Estimates, from a fitted model

For each compound: ML-estimated shear modulus [GPa]; ML-estimated Debye θ [K]
La$_3$ScTiS$_7$ | 34, 302
Zr$_2$Al$_{0.6}$Bi$_{0.4}$C | 90, 433
Fe$_2$PbH$_2$O$_5$ (Imm2, No. 44) | 35, 337
Ta0.75Y0.25C1.02 | 190, 594
K$_{0.99}$Rb$_{0.01}$H | 10, 300
OsInS$_2$ | 34, 229
EuSi$_3$Ni$_2$ | 68, 384
Al$_{1.5}$Tl$_{1.5}$Ni$_2$ | 50, 284